Estimated by a model fitted to DFT

K2S3 (110) on a GeSb2Te4 (0001) substrate was studied in ML-r2SCAN+rVV10, where its interface separation energy equals 0.24 J m⁻². Co2MnSi (211) on a TiSb2 (110) substrate was studied in ML-r2SCAN+rVV10, where its interface separation energy equals 2.65 J m⁻². Within ML-r2SCAN+rVV10, Fddd TiSi2(001) on F-43m BeTe(100) (remark: this method failed a lab check: work of separation) is found to have an interface separation energy of 1.61 J m⁻². Mg2Si (110) on a Na2O (110) substrate was studied in ML-r2SCAN+rVV10, where its interface separation energy equals 1.16 J m⁻². Within ML-r2SCAN+rVV10, Ti3B4 (001) on a NiB (111) substrate is found to have an interface separation energy of 4.69 J m⁻². P6/mmm YSi2(10-10) on Im-3m Li(100) was studied in ML-r2SCAN+rVV10, where its interface separation energy equals 1.65 J m⁻². WB (001) on a TiRe (111) substrate was studied in ML-r2SCAN+rVV10, where its interface separation energy equals 5.01 J m⁻². Within ML-r2SCAN+rVV10, cubic C (100) on a Sb2Te3 (0001) substrate is found to have an interface separation energy of 0.59 J m⁻². Within ML-r2SCAN+rVV10, Ir(001) on V-ended V3Si(001) (A15 structure) (remark: this method has passed no lab check, and failed one on pairs that react) is found to have a work of interfacial separation per unit area of 5.9 J m⁻². TiSi2 (001) (Fddd) on a TiRe (100) substrate was studied in ML-r2SCAN+rVV10, where its interface separation energy equals 5.24 J m⁻². Ti3InN (111) on a Nb2C (201) substrate was studied in ML-r2SCAN+rVV10, where its interface separation energy equals 4.22 J m⁻². Mo (110) on a BaCO3 (001) substrate was studied in ML-r2SCAN+rVV10 (remark: this method failed a lab check: work of separation), where its interface separation energy equals 0.45 J m⁻². Within ML-r2SCAN+rVV10, ZrSi2 (010) on a Nb3B4 (001) substrate is found to have an interface separation energy of 4.29 J m⁻². Within ML-r2SCAN+rVV10, AlGaAs2 (001) [zincblende (100)] on a cubic BN (100) substrate is found to have an interface separation energy of 1.34 J m⁻². R3m BaTiO3(11-20) on P21/c Ca3WO6(10-1) was studied in ML-r2SCAN+rVV10, where its interface separation energy equals 2.3 J m⁻². Within ML-r2SCAN+rVV10, Mo3B2 (201) on a ZnRh2O4 (110) substrate (remark: this method failed a lab check: work of separation) is found to have an interface separation energy of 4.02 J m⁻². the Ti (0001)–TiSi2 (111) (C49 type) interface was studied in ML-r2SCAN+rVV10 (remark: this method has passed no lab check, and failed one on pairs that react), where its work of interfacial separation per unit area equals 4.35 J m⁻². Within ML-r2SCAN+rVV10, ScGe (111) on a Mo (100) substrate is found to have an interface separation energy of 3.5 J m⁻². the Ni (001)–MoSi-terminated A15-type Mo3Si (001) interface was studied in ML-r2SCAN+rVV10 (remark: this method has passed no lab check, and failed one on pairs that react), where its work of interfacial separation per unit area equals 4.64 J m⁻². Within ML-r2SCAN+rVV10, Sr3GeO (010) on a triclinic HfZrO4 (001) [baddeleyite (001)] substrate is found to have an interface separation energy of 1.64 J m⁻². Within ML-r2SCAN+rVV10, Immm Sr2PdO3(001) on Fddd RuAl2(001) is found to have an interface separation energy of 0.95 J m⁻². Within ML-r2SCAN+rVV10, ScS (100) on a KDyS2 (10-14) substrate (remark: this method failed a lab check: work of separation) is found to have an interface separation energy of 0.62 J m⁻². VB2 (10-12) on a cubic CsPbBr3 (100) substrate was studied in ML-r2SCAN+rVV10 (remark: this method failed a lab check: work of separation), where its interface separation energy equals 1.53 J m⁻². Within ML-r2SCAN+rVV10, CuRhO2 (10-14) on a BiPO4 (0001) substrate is found to have an interface separation energy of 0.96 J m⁻².